Neural-network predictions for possibly hypothetical materials:

[ML-r2SCAN] amorphous zirconia/crystalline TcW interface, interfacial oxygen 2 nm⁻² (remark: a learned potential made the glass): unrelaxed work of adhesion = 3.1 J/m²
[ML-r2SCAN] AuMg₂Sr (Cmcm, No. 63): bulk resistivity at room temperature = 19 μΩ·cm
[ML-r2SCAN] 66GeO₂–23.7TiO₂–7.2ZnO–3.1Ga₂O₃ glass (mol%) (remark: a learned potential made the glass): static k value = 9
[ML-r2SCAN] As₂Mg₂Pd₃ (011̄3) surface (P3m1, No. 156): specific surface energy = 0.9 J/m²
[an ML model of a dielectric-dependent hybrid + SOC] PbZr0.75Hf0.25O3/BaZr0.25Ti0.75O3 on LSAT(001) (remark: this method failed a lab check): E_c(BaZr₀.₂₅Ti₀.₇₅O₃) - E_c(PbZr₀.₇₅Hf₀.₂₅O₃) = -0.5 eV
[ML-HSE06] Ti2Ga5AuS12 (F-43m): optical permittivity ε_opt = 9
[ML-r2SCAN] BeZr6Cl12 (R-3): shear modulus = 16 GPa
[ML-r2SCAN] Al₆Sr₂Zn (P3̄m1, No. 164): predicted band gap = 0.0 eV